Machine-learning estimates, not calculations

Compound & Theory & Remark & Work of separation [J/m²] \\
\hline
rhombohedral PdCoO₂ (011̄2) on top of rhombohedral B₆As (101̄1) & estimated r2SCAN+rVV10 & this method failed a lab check: work of separation & 2.36 \\
hexagonal Nb₅N₆ (101̄0) on top of orthorhombic CdP₂ (010) & estimated r2SCAN+rVV10 & this method failed a lab check: work of separation & 2.03 \\